tetragonal Al5CaLa4 in #123 | ML-DFT (r2SCAN) | Debye temperature: 277 K
Y6AcO3N2 in C2/m | ML-DFT (r2SCAN) | Debye temperature: 401 K
tetragonal GeNaRbZn in #142 | ML-DFT (r2SCAN) | Debye temperature: 191 K
rhombohedral Ir3O17Ru2Tl5 in #166 | ML-DFT (r2SCAN) | Debye temperature: 413 K
monoclinic Ge2O6Rb2Zn in #15 | ML-DFT (r2SCAN) | Debye temperature: 287 K
RbCeCuS3 in Cmcm | ML-r2SCAN+rVV10 | Debye temperature: 250 K
monoclinic LaNbS4 in #15 | ML-r2SCAN+rVV10 | Debye temperature: 225 K
cubic BBa2O6Sb in #225 | ML-DFT (r2SCAN) | Debye temperature: 532 K
Na2Ga8Co3Ir9 in P63/mmc | ML-DFT (r2SCAN) | Debye temperature: 283 K
Ru4NiRh in P4/mmm | ML-DFT (r2SCAN) | Debye temperature: 527 K
Ta6Ru7 in R-3m | ML-DFT (r2SCAN) | Debye temperature: 332 K
monoclinic C7H4F2O2 in #14 | ML-r2SCAN+rVV10 | Debye temperature: 297 K
tetragonal DyGe2Mn2 in #139 | ML-DFT (r2SCAN) | Debye temperature: 330 K
tetragonal Ga5In10Na3Te24 in #111 | ML-r2SCAN+rVV10 | Debye temperature: 158 K
cubic Ga12La4Ni in #229 | ML-DFT (r2SCAN) | Debye temperature: 327 K
orthorhombic BaF5Sb in #57 | ML-DFT (r2SCAN) | Debye temperature: 244 K